Estimated by a model fitted to DFT

[ML-predicted DFT-HSE06] Ge (germanium), yttrium substitutional adjacent to interstitial lithium: E_b (energy released on pairing) for neutral defects = 1.2 eV
[ML-DFT-HSE06] InGaZnO4 (P2/m), Mn on Ga's site next to a vacancy of In, an ordered alloy: E_b (energy released on pairing) for p-type limit, E_F = E_v = 0.23 eV
[ML-estimated DFT-HSE06] alpha-aluminum oxide, vacant oxygen site adjacent to interstitial vanadium: E_b (energy released on pairing) for Va_O× + vanadiumᵢ′ ⇌ (Va_O-vanadiumᵢ)′ = 2.69 eV
[ML-estimated DFT-HSE06] C (Fd-3m), Ge on C's site next to interstitial F: E_b (energy released on pairing) for Ge_C× + Fᵢ′ + h⁺ ⇌ (Ge_C-Fᵢ)× = 0.41 eV
[ML-DFT-HSE06] sinoite (disilicon dinitride oxide), hafnium at the silicon position adjacent to lanthanum at the silicon position: E_b (energy released on pairing) for n-type limit, E_F = E_c = -0.81 eV
[ML-predicted DFT-HSE06] h-BN (P63/mmc), Sc on B's site next to Se on N's site: E_b (energy released on pairing) for Sc_B′ + Se_N× ⇌ (Sc_B-Se_N)′ = 2.16 eV
[surrogate DFT-HSE06] bixbyite indium(III) oxide (Ia3̄), selenium at the oxygen position adjacent to titanium at the indium position: E_b (energy released on pairing) for Se_O•••• + Ti_In• ⇌ (Se_O-Ti_In)••••• = -0.63 eV
[ML-estimated DFT-HSE06] cubic boron arsenide (F4̄3m), silicon at the boron position adjacent to interstitial nitrogen: E_b (energy released on pairing) for Si_B• + Nᵢ′ ⇌ (Si_B-Nᵢ)× = 0.8 eV
[ML-predicted DFT-HSE06] ZrSiO₄ (zirconium silicate) (I4₁/amd), hafnium at the silicon position adjacent to lanthanum at the zirconium position: E_b (energy released on pairing) for E_F = E_v + E_g/2 = 0.03 eV
[ML-predicted DFT-HSE06] wurtzite beryllium oxide (P6₃mc), lanthanum at the beryllium position adjacent to interstitial nitrogen: E_b (energy released on pairing) for La_Be• + Nᵢ× ⇌ (La_Be-Nᵢ)• = 0.44 eV
[ML-predicted DFT-HSE06] 2H-tungsten diselenide, calcium at the tungsten position adjacent to interstitial carbon: E_b (energy released on pairing) for Ca_W′′ + Cᵢ•• ⇌ (Ca_W-Cᵢ)× = 2.36 eV
[ML-predicted DFT-HSE06] Si (silicon), interstitial chlorine adjacent to interstitial sodium: E_b (energy released on pairing) for Clᵢ× + Naᵢ• ⇌ (Clᵢ-Naᵢ)• = 0.31 eV
[surrogate DFT-HSE06] rutile tin dioxide (P4₂/mnm), strontium at the tin position adjacent to interstitial potassium: E_b (energy released on pairing) for neutral defects = 2.77 eV
[ML-DFT-HSE06] CuAu-I ordered InGaAs₂ (P4̄m2), vacant arsenic site adjacent to interstitial vanadium, ordered mixed crystal: E_b (energy released on pairing) for Va_As• + vanadiumᵢ• ⇌ (Va_As-vanadiumᵢ)•• = 0.46 eV
[surrogate DFT-HSE06] HfO₂ (hafnia) (Pca2₁), iron at the hafnium position adjacent to tellurium at the oxygen position: E_b (energy released on pairing) for Fe_Hf× + Te_O•••••• ⇌ (Fe_Hf-Te_O)•••••• = 1.73 eV
[ML-estimated DFT-HSE06] 4H-silicon carbide (P6₃mc), beryllium at the carbon position adjacent to magnesium at the silicon position: E_b (energy released on pairing) for Be_C′ + Mg_Si′′ ⇌ (Be_C-Mg_Si)′′′ = -0.77 eV
[ML-predicted DFT-HSE06] beta-gallium(III) oxide, carbon at the oxygen position adjacent to interstitial sodium: E_b (energy released on pairing) for C_O′′ + Naᵢ• ⇌ (C_O-Naᵢ)′ = 1.07 eV
[ML-estimated DFT-HSE06] anatase (titanium dioxide), vacant oxygen site adjacent to interstitial iron: E_b (energy released on pairing) for n-type limit, E_F = E_c = 0.05 eV
[ML-predicted DFT-HSE06] AlAs (aluminum arsenide), copper at the aluminum position adjacent to molybdenum at the aluminum position: E_b (energy released on pairing) for Cu_Al′′ + Mo_Al• ⇌ (Cu_Al-Mo_Al)′ = 0.78 eV
[surrogate DFT-HSE06] zinc-blende SiGe (F-43m), interstitial N next to interstitial O, an ordered alloy: E_b (energy released on pairing) for Nᵢ′ + Oᵢ× ⇌ (Nᵢ-Oᵢ)′ = 0.8 eV
[ML-estimated DFT-HSE06] antiferrodistortive STO, iron at the titanium position adjacent to zirconium at the strontium position: E_b (energy released on pairing) for Fe_Ti• + Zr_Sr•• + h⁺ ⇌ (Fe_Ti-Zr_Sr)•••• = 0.01 eV
[surrogate DFT-HSE06] hexagonal lanthana (P3̄m1), nitrogen at the oxygen position adjacent to interstitial copper: E_b (energy released on pairing) for N_O•• + Cuᵢ•• ⇌ (N_O-Cuᵢ)•••• = -0.17 eV
[ML-estimated DFT-HSE06] GaN (gallium nitride), carbon at the gallium position adjacent to chlorine at the nitrogen position: E_b (energy released on pairing) for C_Ga• + Cl_N× ⇌ (C_Ga-Cl_N)• = 2.11 eV
[ML-predicted DFT-HSE06] 2H-WS2 (P63/mmc), Cl on S's site next to Sr on W's site: E_b (energy released on pairing) for n-type limit, E_F = E_c = 1.22 eV
[estimated DFT-HSE06] wurtzite AlN (P63mc), Mo on Al's site next to Y on Al's site: E_b (energy released on pairing) for Mo_Al•• + Y_Al× ⇌ (Mo_Al-Y_Al)•• = 0.12 eV
[ML-DFT-HSE06] wurtzite ZnO (P63mc), Ge on Zn's site next to Sn on Zn's site: E_b (energy released on pairing) for Ge_Zn× + Sn_Zn• + e⁻ ⇌ (Ge_Zn-Sn_Zn)× = 0.27 eV
[ML-estimated DFT-HSE06] GaAs (gallium arsenide), oxygen at the arsenic position adjacent to tantalum at the gallium position: E_b (energy released on pairing) for O_As′ + Ta_Ga× ⇌ (O_As-Ta_Ga)′ = 0.95 eV
[ML-DFT-HSE06] HfZrO₄ (HZO) (Pc), aluminum at the hafnium position adjacent to scandium at the zirconium position, ordered mixed crystal: E_b (energy released on pairing) for n-type limit, E_F = E_c = -0.07 eV
[ML-estimated DFT-HSE06] rhombohedral perovskite LAO, niobium at the aluminum position adjacent to interstitial sodium: E_b (energy released on pairing) for Nb_Al× + Naᵢ• + e⁻ ⇌ (Nb_Al-Naᵢ)× = 0.28 eV
[estimated DFT-HSE06] beta-silicon nitride (P6₃/m), hafnium at the silicon position adjacent to tin at the silicon position: E_b (energy released on pairing) for neutral defects = -0.1 eV
[estimated DFT-HSE06] GaP (gallium phosphide), silver at the gallium position adjacent to cadmium at the gallium position: E_b (energy released on pairing) for neutral defects = 0.27 eV
[surrogate DFT-HSE06] alpha-quartz germania (P3₁21), sulfur at the oxygen position adjacent to interstitial iron: E_b (energy released on pairing) for S_O× + Feᵢ•• ⇌ (S_O-Feᵢ)•• = 0.41 eV